ML-r²SCAN gives NbBa2N3 (space group No. 36) a C11 of 117 GPa.
ML-r²SCAN predicts that PdZrSi (space group No. 62) has an interband imaginary permittivity ε″ at 1.5 eV of 30.4.
ML-r²SCAN predicts that a (0 0 1) slab of Ni3Cu2Al6BaTe8 (space group No. 123) has an estimated E_g(surface) of 0.24 eV.
ML-r²SCAN predicts that Ga5P3Se3 (space group No. 25) has a density of 4.56 g/cm^3.
ML-r²SCAN predicts that Y2P4Pd3Pt3 (space group No. 12) has a lowest plasmon energy of 17.5 eV.
ML-r²SCAN+rVV10 shifted to the HSE06 gap predicts that SrYKI6 (space group No. 163) has a V_d of 20.8.
ML-r²SCAN+rVV10 predicts that IrGaO3 (space group No. 12) has a density of 9.1 g/cm^3.
ML-r²SCAN predicts that La2FeIrN4 (space group P3121) has a magnetic energy difference ΔE = E_other − E_FM (lowest-energy other order) of -114 meV per magnetic atom.